amorphous Ti54Bi33Zr13 oxide by ML-r²SCAN+rVV10 (remark: a learned potential made the glass) => energy of formation -2.80 eV/atom